A fitted model's guesses for real and hypothetical materials (not simulated directly).

SSi in R-3
functional: ML-r2SCAN
average linear thermal expansion coefficient at 300 K: 12.6 ×10⁻⁶ K⁻¹

AlSi2Y6 in Immm
functional: ML-r²SCAN, quasi-harmonic to first order
mean linear thermal expansion coefficient at 300 K from r2SCAN: 10.0 ×10⁻⁶ K⁻¹

ordered Zr0.5Ti0.5Sb0.5As0.5 in P-3m1
functional: ML-r²SCAN, quasi-harmonic to first order
mean linear thermal expansion coefficient at 300 K from r2SCAN: 9.2 ×10⁻⁶ K⁻¹

Ag2Al7O44Sc7Ti11 in Pm
functional: ML-r²SCAN, quasi-harmonic to first order
mean linear thermal expansion coefficient at 300 K from r2SCAN: 6.0 ×10⁻⁶ K⁻¹

CaCl6Pd3 in C2/m
functional: ML-r²SCAN, quasi-harmonic to first order
mean linear thermal expansion coefficient at 300 K from r2SCAN: 19.5 ×10⁻⁶ K⁻¹

ordered TiSn0.125Si0.875 in P-1
functional: ML-r²SCAN, quasi-harmonic to first order
mean linear thermal expansion coefficient at 300 K from r2SCAN: 8.7 ×10⁻⁶ K⁻¹

Be2CaN2 in P3m1
functional: ML-r2SCAN
average linear thermal expansion coefficient at 300 K: 8.8 ×10⁻⁶ K⁻¹

TbTaO4 in P2/c
functional: ML-r²SCAN, quasi-harmonic to first order
mean linear thermal expansion coefficient at 300 K from r2SCAN: 7.1 ×10⁻⁶ K⁻¹

SnZr in Pnma
functional: ML-r2SCAN
average linear thermal expansion coefficient at 300 K: 9.7 ×10⁻⁶ K⁻¹

Ag3K7O8 in P1
functional: ML-r2SCAN
average linear thermal expansion coefficient at 300 K: 23.5 ×10⁻⁶ K⁻¹

Pr6NpO12 in R-3
functional: ML-r2SCAN
average linear thermal expansion coefficient at 300 K: 8.3 ×10⁻⁶ K⁻¹

C2OTh4 in P4/nmm
functional: ML-r²SCAN, quasi-harmonic to first order
mean linear thermal expansion coefficient at 300 K from r2SCAN: 7.4 ×10⁻⁶ K⁻¹

B16Ca16ScTi7 in Amm2
functional: ML-r²SCAN, quasi-harmonic to first order
mean linear thermal expansion coefficient at 300 K from r2SCAN: 11.6 ×10⁻⁶ K⁻¹

N2ReTa in P-6m2
functional: ML-r²SCAN, quasi-harmonic to first order
mean linear thermal expansion coefficient at 300 K from r2SCAN: 5.2 ×10⁻⁶ K⁻¹

GdSi3Zn in I4mm
functional: ML-r²SCAN, quasi-harmonic to first order
mean linear thermal expansion coefficient at 300 K from r2SCAN: 14.9 ×10⁻⁶ K⁻¹

Ga2HfZn in P4/mmm
functional: ML-r²SCAN, quasi-harmonic to first order
mean linear thermal expansion coefficient at 300 K from r2SCAN: 13.2 ×10⁻⁶ K⁻¹

Bi4Hg2Na6Nd in P-1
functional: ML-r2SCAN
average linear thermal expansion coefficient at 300 K: 27.9 ×10⁻⁶ K⁻¹

BiCaSe4Y in P2/m
functional: ML-r²SCAN, quasi-harmonic to first order
mean linear thermal expansion coefficient at 300 K from r2SCAN: 12.3 ×10⁻⁶ K⁻¹

CoLuSn in Pnma
functional: ML-r²SCAN, quasi-harmonic to first order
mean linear thermal expansion coefficient at 300 K from r2SCAN: 11.9 ×10⁻⁶ K⁻¹

BeO5Zn4 in I-4m2
functional: ML-r2SCAN
average linear thermal expansion coefficient at 300 K: 4.6 ×10⁻⁶ K⁻¹

AgCuSi in P4/nmm
functional: ML-r²SCAN, quasi-harmonic to first order
mean linear thermal expansion coefficient at 300 K from r2SCAN: 19.0 ×10⁻⁶ K⁻¹

B6HfNbTa2TcZr in Pmm2
functional: ML-r2SCAN
average linear thermal expansion coefficient at 300 K: 5.3 ×10⁻⁶ K⁻¹

Ba2C2Rh in P63/mmc
functional: ML-r²SCAN, quasi-harmonic to first order
mean linear thermal expansion coefficient at 300 K from r2SCAN: 10.8 ×10⁻⁶ K⁻¹

HgLiO4P in Cmcm
functional: ML-r²SCAN, quasi-harmonic to first order
mean linear thermal expansion coefficient at 300 K from r2SCAN: 15.1 ×10⁻⁶ K⁻¹

Cu5Ni6Sn in Cmmm
functional: ML-r2SCAN
average linear thermal expansion coefficient at 300 K: 13.0 ×10⁻⁶ K⁻¹

Al2GeS in I-42d
functional: ML-r²SCAN, quasi-harmonic to first order
mean linear thermal expansion coefficient at 300 K from r2SCAN: 6.6 ×10⁻⁶ K⁻¹

C10H20MoN2O2 in P-1
functional: ML-r2SCAN
average linear thermal expansion coefficient at 300 K: 26.4 ×10⁻⁶ K⁻¹

Mn3Si in I4mm
functional: ML-r2SCAN
average linear thermal expansion coefficient at 300 K: 14.1 ×10⁻⁶ K⁻¹

CuGe2In4 in R-3m
functional: ML-r²SCAN, quasi-harmonic to first order
mean linear thermal expansion coefficient at 300 K from r2SCAN: 18.6 ×10⁻⁶ K⁻¹

Sn3Ta5Zn in P63/mcm
functional: ML-r²SCAN, quasi-harmonic to first order
mean linear thermal expansion coefficient at 300 K from r2SCAN: 7.9 ×10⁻⁶ K⁻¹

MnS2 in Pnma
functional: ML-r²SCAN, quasi-harmonic to first order
mean linear thermal expansion coefficient at 300 K from r2SCAN: 11.0 ×10⁻⁶ K⁻¹

Rb2Mg2Si2O7 in P-31m
functional: ML-r2SCAN
average linear thermal expansion coefficient at 300 K: 11.7 ×10⁻⁶ K⁻¹